Estimates for ideal, clean interfaces

formula & method & separation work [J/m2] \\
\hline
V3B2(100) with a Ni2Si(001) overlayer & estimated r²SCAN+rVV10 & 5.22 \\
TaB(111) with a TiSi2(010) (Cmcm) overlayer & estimated r²SCAN+rVV10 & 4.51 \\
ThS2(001) with a Na2Se(111) overlayer & estimated r²SCAN+rVV10 & 0.63 \\
SrGa4O7(100) with a La4Ti3O12(0001) overlayer & estimated r²SCAN+rVV10 & 2.22 \\